Surrogate-model predictions

{"compound": "F-43m TiNiSn(110) on Fddd Ag2SO4(011)", "method": "surrogate r2SCAN+rVV10", "work of separation (WoS) [J m⁻²]": 2.11}